Surrogate-model predictions

| Crystal | Theory | Remark | Work of separation [J/m²] |
|---|---|---|---|
| F-43m AlSb(110) on P63mc BeO(11-20) | ML-r2SCAN+rVV10 | - | 0.22 |
| film of cubic LaSb(100) on tetragonal LuPO4(110) | ML-r2SCAN+rVV10 | this method failed a lab check: work of separation | 0.48 |
| film of cubic TbZn(110) on cubic SnTe(110) | ML-r2SCAN+rVV10 | this method failed a lab check: work of separation | 1.61 |
| Co(0001)–B-terminated NbB2(0001) interface | ML-r2SCAN+rVV10 | this method has passed no lab check, and failed one on pairs that react | 4.7 |
| film of hexagonal HfB2(10-11) on cubic HfO2(111) | ML-r2SCAN+rVV10 | this method failed a lab check: work of separation | 1.43 |
| film of tetragonal PbF4(001) on tetragonal Sr2TiO4(001) | ML-r2SCAN+rVV10 | - | 0.88 |
| film of orthorhombic RuAs2(101) on cubic ScNiBi(100) | ML-r2SCAN+rVV10 | - | 2.48 |
| film of rhombohedral CuRhO2(01-12) on cubic CdS(110) | ML-r2SCAN+rVV10 | - | 1.36 |
| film of monoclinic MoO2(010) on trigonal AgScSe2(10-12) | ML-r2SCAN+rVV10 | this method failed a lab check: work of separation | 0.51 |
| film of trigonal HfTe2(0001) on hexagonal BN(0001) | ML-r2SCAN+rVV10 | this method failed a lab check: work of separation | 0.35 |
| film of cubic BaNbO3(100) on cubic SiC2N4(100) | ML-r2SCAN+rVV10 | this method failed a lab check: work of separation | 1.6 |
| film of cubic Cu(100) on orthorhombic V2C(010) | ML-r2SCAN+rVV10 | - | 3.51 |
| I4/mcm Cr5B3(101) on Fm-3m Pb(100) | ML-r2SCAN+rVV10 | - | 2.32 |
| film of cubic Ag(110) on cubic K2SnCl6(111) | ML-r2SCAN+rVV10 | this method failed a lab check: work of separation | 0.53 |
| Pm-3m HoTl(100) on P4/mmm TiAl(110) | ML-r2SCAN+rVV10 | - | 2.61 |
| Ce(001) on YAlO3(010) (orthorhombic perovskite structure) | ML-r2SCAN+rVV10 | this method failed a lab check: a work of adhesion's change between two substrates | 2.91 |
| Bi(0001)–MgF2(110) interface | ML-r2SCAN+rVV10 | this method failed a lab check: a work of adhesion's change between two substrates | 0.25 |
| film of cubic Al(111) on orthorhombic MgGeN2(100) | ML-r2SCAN+rVV10 | this method failed a lab check: work of separation | 1.92 |
| I4/mmm In(101) on P21/c As2S3(010) | ML-r2SCAN+rVV10 | this method failed a lab check: work of separation | 0.36 |
| Pm-3m YPt3(100) on Pnma SrSnO3(010) | ML-r2SCAN+rVV10 | this method failed a lab check: work of separation | 3.65 |
| film of cubic TbAs(100) on cubic Rh(100) | ML-r2SCAN+rVV10 | - | 3.16 |
| P6/mmm YSi2(11-20) on Pnnm RuSb2(101) | ML-r2SCAN+rVV10 | this method failed a lab check: work of separation | 1.83 |
| Ag(111)–BaSO4(100) interface | ML-r2SCAN+rVV10 | this method failed a lab check: a work of adhesion's change between two substrates | 0.42 |
| film of cubic NdZn(100) on rhombohedral LaAlO3(10-14) | ML-r2SCAN+rVV10 | this method failed a lab check: work of separation | 1.68 |